Within ML-r²SCAN+rVV10 with HSE06 band edges, 1L Bi2Te3 on a Pd(100) electrode (remark: this method failed a lab check) is found to have an n-type Schottky barrier height of -0.38 eV.
P-3m1 Ta2C(01-11) on P63/mcm Ti5Si3(10-11) was studied in ML-r²SCAN+rVV10 (remark: this method failed a lab check), where its work of separation equals 3.90 J/m².
Al2 Ce1 O6 Zn1 [P21] was studied in ML-r²SCAN, where its rigidity modulus equals 83 GPa.
Within ML-r²SCAN+rVV10 with HSE06 band edges, the HfTe2(0001)/Bi2OS2(001) interface (remark: this method failed a lab check) is found to have an n-type Schottky barrier height of 0.29 eV.
The (001) facet of Ba1 Mg3 O12 Si4 [C2] (from the bulk band edges) was studied in ML-r²SCAN, where its ionization potential (IP) equals 6.26 eV.
Fm-3m BaO(100) on P3121 GeO2(10-11) was studied in ML-r²SCAN+rVV10 with HSE06 band edges, where its VBO (BaO − GeO2) equals 3.02 eV.
Within ML-HSE, N-site O in Ge1 Mg2 N4 Sn1 [Pmn21] (remark: further charges may be stable) is found to have a (+/0) level relative to the valence band maximum of 2.71 eV.
Within ML-HSE, Ag3 Dy3 P4 [I-43d] (remark: 4f levels left out) is found to have a predicted electronic band gap of 1.32 eV.